Approximate values: calculated results with some random noise added.

In approximate hybrid DFT (HSE06), the metastable transition level ε(−/0) measured from the VBM associated with an Ag–vacancy defect pair (Ag$_{Cd}$–V$_{Te}$) in cubic CdTe is 0.77 eV.
Approximate DFT (r2SCAN) predicts the metastable transition level ε(0/+) measured from the VBM for Sn on Si's site next to interstitial K in α-quartz SiO2 (P3221) (remark: the host may rearrange around Sn_Si–K_i(0)) to be 3.8 eV.
Method: approximate DFT (r2SCAN); property: metastable transition level ε(−/0) measured from the VBM; structure: a C–Ga defect pair (C$_{O}$–Ga$_{Hf}$) in HfZrO$_4$ (Pc, No. 7, ordered alloy); value: 3.0 eV.
Note on an Al–W defect pair (Al$_{Hf}$–W$_{Hf}$) in HfZrO$_4$ (Pc, No. 7, ordered alloy): metastable transition level ε(3−/2−) measured from the VBM with approximate DFT (r2SCAN) is about 3.98 eV.
This section concerns a C–C defect pair (C$_{O}$–C$_{O}$) in monoclinic HfO$_2$ (remark: a level of C_O–C_O may be missing), whose metastable transition level ε(2+/3+) measured from the VBM in approximate DFT (r2SCAN) is about 0.2 eV.
If you need the metastable transition level ε(+/2+) measured from the VBM for P on Si's site next to interstitial H in α-quartz SiO2 (P3221) (remark: P_Si–H_i(+2) is lower with its parts further apart), approximate hybrid DFT (HSE06) gives 3.91 eV.
For a C–Ca defect pair (C$_{Al}$–Ca$_{Al}$) in alpha-Al$_2$O$_3$ (remark: C_Al–Ca_Al(-6) can rearrange into a lower defect; C_Al–Ca_Al(-6) has rearranged away from the named sites; the host may rearrange around C_Al–Ca_Al(-6); C_Al–Ca_Al(-6) may not be converged), approximate hybrid DFT (HSE06) gives the metastable transition level ε(6−/5−) measured from the VBM as about 6.94 eV.
System: a C–Li defect pair (C$_{O}$–Li$_{Ga}$) in monoclinic Ga$_2$O$_3$ (remark: C_O–Li_Ga(0) has rearranged away from the named sites); functional: approximate hybrid DFT (HSE06); metastable transition level ε(0/+) measured from the VBM: about 3.56 eV.
Approximate hybrid DFT (HSE06) | Al on Zn's site next to a vacancy of Se in zinc-blende ZnSe (F-43m) (remark: the host may rearrange around Al_Zn–v_Se(0); the host may rearrange around Al_Zn–v_Se(-1)) | metastable transition level ε(−/0) measured from the VBM | about 1.4 eV
The table lists the approximate hybrid DFT (HSE06) metastable transition level ε(+/2+) measured from the VBM for C on O's site next to a vacancy of O in HfZrO4 (Pc, an ordered alloy) as about 3.50 eV.
Here the metastable transition level ε(0/+) measured from the VBM for a S–O defect pair (S$_{C}$–O$_{i}$) in 4H-SiC (P6$_3$mc, No. 186) is given by approximate DFT (r2SCAN) as about 0.12 eV.
